Rough figures, taken from calculations and perturbed at random.

The transition level above valence band (0/-2) obtained with approximate PBE0 for the complex formed by nitrogen substituting for oxygen and a fluorine interstitial in monoclinic hafnium oxide (P21/c, #14) (remark: N_O–F_i(0) can rearrange into a lower defect; N_O–F_i can rearrange into a lower defect) is 2.5 eV.
Using approximate r2SCAN, we find that the segregation energy (from the interior of GaAs) for substitutional Zn on the Al or Ga site at the AlAs/GaAs(001) heterointerface (0.78 x 10^14 cm^-2) is about 0.06 eV.
The approximate r²SCAN (VASP, relaxed, spin orbit: False) data give the segregation energy from the bulk for Sb substituting for Ge in plane 2 (site 4, 3 Ge and 1 Si neighbors) at the a-Ti0.33(Si,Ge)0.67/Si0.5Ge0.5 interface, sample 1 as about -0.44 eV.
Entry for the complex formed by fluorine substituting for oxygen and germanium substituting for yttrium in cubic yttrium oxide: approximate PBE0 transition level above valence band (0/-1) = about 5.4 eV.
For a system consisting of the P-on-Si defect in atomic layer 1 (site 1, next to 4 Si atoms) of the Si/amorphous Pt0.50Si0.50 junction, sample 1, the approximate HSE06 + spin-orbit coupling shift of the electron barrier is about -0.23 eV.
For reference, the approximate r2SCAN segregation energy (from the interior of In0.5Ga0.5P) for substitutional Sn on the Ga or In site at the In0.5Ga0.5P/GaAs(001) heterointerface (1.56 x 10^14 cm^-2) is about -0.06 eV.
System: the Ga0.5In0.5P/Ga0.5625Al0.4375As heterojunction on GaAs(001); functional: approximate HSE06 + spin-orbit coupling; electron barrier from the first layer into the second: 0.15 eV.
[approximate r2SCAN] The segregation energy at the deepest site for Bi dissolved in Rh at 450 K is -1.2 eV.
The value we adopt for the approximate HSE06 binding energy (positive if they attract) (between neutral defects) of the complex formed by aluminum substituting for silicon and a hydrogen interstitial in zircon (ZrSiO4) is about 6.3 eV.
As for Al migration by the vacancy mechanism in Ru (P63/mmc, hcp, on Ru's site, paired with a vacancy of Ru), the solute-vacancy binding energy (positive if they attract) with approximate r2SCAN comes out at about 0.27 eV.
Note that the approximate HSE06 metastable transition level below conduction band (-1/-2) for the complex formed by carbon substituting for oxygen and a fluorine interstitial in baddeleyite (zirconia) (remark: C_O–F_i(-1) can rearrange into a lower defect; the host may rearrange around C_O–F_i(-1); C_O–F_i can rearrange into a lower defect) is about 0.54 eV.
Here the binding energy (positive if they attract) (Ga_Zn(+1) + Li_Zn(-1) → Ga_Zn–Li_Zn(0)) for the complex formed by gallium substituting for zinc and lithium substituting for zinc in ZnO (zinc oxide) (remark: Li_Zn probably holds its hole too weakly here) is given by approximate PBE0 as about 0.3 eV.
